Q: What does ML-r2SCAN+rVV10 with HSE06 band edges give for δ-NbN(100) on rhombohedral CaCO3(10-14) (remark: this method failed a lab check)?
A: The n-SBH is 2.32 eV.

Q: What does ML-r2SCAN+rVV10 with HSE06 band edges give for B2 HoRh(100) on rhombohedral GaBO3(10-14) (remark: this method failed a lab check; 4f levels left out)?
A: The n-SBH is 1.43 eV.

Q: What does ML-r2SCAN+rVV10 with HSE06 band edges give for Fm-3m Al(110) on Pnnm FeAs2(010) (remark: this method failed a lab check)?
A: The n-SBH is 0.41 eV.

Q: What does ML-r2SCAN+rVV10 with HSE06 band edges give for cubic RuAl(100) on rhombohedral Sb2Te2Se(0001) (remark: this method failed a lab check)?
A: The n-SBH is -0.17 eV.

Task: estimate the ML-r2SCAN+rVV10 with HSE06 band edges result for hexagonal Zr(0001) on zinc-blende ZnTe(110) (remark: this method failed a lab check).
Answer: n-SBH 0.69 eV

Task: estimate the ML-r2SCAN+rVV10 with HSE06 band edges result for hexagonal PdTe(10-10) on CsCl-type TlCl(100) (remark: this method failed a lab check).
Answer: n-SBH 1.66 eV

Task: estimate the ML-r2SCAN+rVV10 with HSE06 band edges result for P63/mmc VP(10-10) on R-3m CsICl2(0001), fit 4 (remark: this method failed a lab check).
Answer: n-SBH 1.80 eV

Task: estimate the ML-r2SCAN+rVV10 with HSE06 band edges result for C15 YRh2(100) on tetragonal FeGa3(111) (remark: this method failed a lab check).
Answer: n-SBH 0.44 eV